Formula  Symmetry  System  Functional  Remark  Result
monoclinic TaZrN  C2/m  -  ML-r2SCAN meta-GGA  -  plasma frequency 3.9 eV
Ba4CeMn3O12  R-3m  -  ML-HSE06 hybrid DFT  -  estimated band gap 3.7 eV
tetragonal Pd3CuAl4  P4/mmm  -  ML-r2SCAN meta-GGA  -  shear modulus 57 GPa
Cs3Ba2V12Mo2O40  P21/c  -  ML-r2SCAN+U  -  bulk modulus 30 GPa
Hf2Cu/GaN(000-1) stack  -  -  ML-r2SCAN meta-GGA  -  interface energy -1.1 J/m²
orthorhombic CuCdInS3 (2 3 0)  Pmna  -  ML-r2SCAN+rVV10  -  surface energy 0.6 J/m²
InAlSb (43.75% In)/In0.75Ga0.25As0.9375P0.0625 heterojunction grown on GaSb(001)  -  -  ML-HSE06 + SOC  this method failed a lab check  electron barrier from the first layer into the second -1.3 eV
AgCdInSnP2Se2  P-421m  -  ML-r2SCAN meta-GGA  -  shear modulus 20 GPa
non-crystalline Al0.41Si0.32Hf0.27O1.305N0.326  -  -  ML-r2SCAN with HSE06's shift  a learned potential made the glass; this method failed a lab check  estimated Tauc gap 4.7 eV
Li2MgTi3P4O18  P213  -  ML-r2SCAN meta-GGA  -  hole mass 13 m_e
Rh2Sb/BAs(001) stack  -  -  ML-r2SCAN meta-GGA  -  interface energy 0.6 J/m²
Mo2C  P-3m1  -  ML-r2SCAN meta-GGA  -  resistivity at 300 K 19 μΩ cm
trigonal CaMgHgF6  P3  -  ML-r2SCAN meta-GGA  -  electronic permittivity 2.5
tetragonal GaVO4  I4_1/amd  Va_V⁰, V-rich conditions  ML-r2SCAN meta-GGA  -  formation energy 12.6 eV
amorphous Ni90Ta10 oxide  -  -  ML-r2SCAN+rVV10  a learned potential made the glass  density 6.4 g/cm³
film of tetragonal CoSn2(110) on trigonal La2O3(01-11)  -  -  ML-r2SCAN+rVV10 with HSE06 band edges  this method failed a lab check  electron barrier 2.3 eV
ZnCdS (87.5% Zn)/AlAs heterojunction grown on Ge(110)  -  -  ML-HSE06 + SOC  this method failed a lab check  electron barrier from the first layer into the second 0.3 eV
monoclinic Pa11Cr12SbO48  Cm  -  ML-r2SCAN+U  -  estimated band gap 2.0 eV
hexagonal CaHfN2  P6_3/mmc  -  ML-r2SCAN meta-GGA  -  shear modulus 129 GPa
TiSi/6H-SiC(0001) stack  -  -  ML-r2SCAN meta-GGA  -  interface energy 2.0 J/m²
non-crystalline As9Ge7Te52Se32  -  -  ML-r2SCAN+D3  a learned potential made the glass  formation energy 0.0 eV/atom
trigonal ordered Mg0.2Cd0.8Se (11-20)  P3m1  from the bulk band edges  ML-r2SCAN meta-GGA  -  ionization potential 5.9 eV
amorphous Ta0.9La0.1O2.4/Ge stack  -  -  ML-r2SCAN with hybrid band edges  a learned potential made the glass; this method failed a lab check  electron barrier 1.7 eV
ScTi2Co3  Cmmm  (100) surface  ML-r2SCAN meta-GGA  -  work function 4.1 eV
tetragonal V5Si3(110) on L12 CuAu3(100)  -  -  ML-r2SCAN+rVV10  this method failed a lab check  work of separation 3.8 J/m²
film of orthorhombic FeAl6(001) on cubic BaSnO3(110)  -  -  ML-r2SCAN+rVV10 with HSE06 band edges  this method failed a lab check  electron barrier -0.7 eV
non-crystalline 88SiO2-12GeO2 (mol%)  -  -  ML-r2SCAN+rVV10  a learned potential made the glass  formation energy -2.8 eV/atom
monoclinic CuSn(PO4)2  C2  -  ML-r2SCAN meta-GGA  -  electronic permittivity 3.1
tetragonal TiCuAsN  P4/nmm  -  ML-HSE06 hybrid DFT  -  estimated band gap 0.0 eV
monoclinic Zn2Cd8Te5S5  C2/m  temperature: 300  ML-r2SCAN+rVV10  -  mean lattice thermal conductivity with one isotope of each element at 300 K by the Boltzmann equation in r2SCAN 2.3 W/(m K)
monoclinic Cu2ZnSiSe2S2  C2  Ni_Zn  ML-r2SCAN with HSE06 band edges  further charges may be stable  transition level above valence band (0/-1) 1.3 eV
non-crystalline 46Ta2O5–43.8ZrO2–10.2BaO (mol%)  -  -  ML-r2SCAN with HSE06's shift  a learned potential made the glass; this method failed a lab check  estimated Tauc gap 4.8 eV